Surrogate-model predictions

Within ML-HSE06, a V_Hf vacancy paired with a Be_i interstitial in polar orthorhombic HfO2 (remark: shallow levels aren't counted) is found to have a ε(-2/-4) − E_V of 5.58 eV.